{"compound": "BiGeO", "space_group": "Amm2", "method": "ML-r²SCAN", "elastic stiffness constant C44 [GPa]": 11.5}
{"compound": "SrFeBi", "space_group": "P4/nmm", "method": "ML-r²SCAN+rVV10", "elastic stiffness constant C44 [GPa]": 24.3}
{"compound": "NbTi2Ge2", "space_group": "P4/mbm, #127", "method": "ML-r²SCAN", "elastic stiffness constant C44 [GPa]": 112.9}
{"compound": "SrNiPdZn", "space_group": "R3m", "method": "ML-r²SCAN", "elastic stiffness constant C44 [GPa]": 17.5}
{"compound": "Al12HfY4", "space_group": "Im-3m, #229", "method": "ML-r²SCAN", "elastic stiffness constant C44 [GPa]": 61.3}
{"compound": "CuLaBN", "space_group": "P4/nmm, #129", "method": "ML-r²SCAN", "elastic stiffness constant C44 [GPa]": 69.7}
{"compound": "ZrHfPb2O6", "space_group": "R3, #146", "method": "ML-r²SCAN", "elastic stiffness constant C44 [GPa]": 39.4}
{"compound": "Ti3Ge2Al", "space_group": "P4/mmm", "method": "ML-r²SCAN", "elastic stiffness constant C44 [GPa]": 97.3}
{"compound": "CaThZnSiIr2", "space_group": "Pm", "method": "ML-r²SCAN", "elastic stiffness constant C44 [GPa]": 40.8}
{"compound": "Ti3Bi4O12", "space_group": "I-43d, #220", "method": "ML-r²SCAN", "elastic stiffness constant C44 [GPa]": 30.3}
{"compound": "Bi2Rb3K3P4", "space_group": "Fm-3m, #225", "method": "ML-r²SCAN+rVV10", "elastic stiffness constant C44 [GPa]": 10.0}
{"compound": "FeBa6O8", "space_group": "Fm-3m, #225", "method": "ML-r²SCAN+U", "elastic stiffness constant C44 [GPa]": 32.0}
{"compound": "Sr6OSe3S2", "space_group": "C2/m, #12", "method": "ML-r²SCAN+rVV10", "elastic stiffness constant C44 [GPa]": 40.3}
{"compound": "BiAs", "space_group": "F-43m, #216", "method": "ML-r²SCAN", "elastic stiffness constant C44 [GPa]": 11.4}
{"compound": "TbVBi2PBrO9", "space_group": "C2/c", "method": "ML-r²SCAN", "elastic stiffness constant C44 [GPa]": 34.1}
{"compound": "Sr2Pt(OH)8", "space_group": "P21/c", "method": "ML-r²SCAN", "elastic stiffness constant C44 [GPa]": 32.1}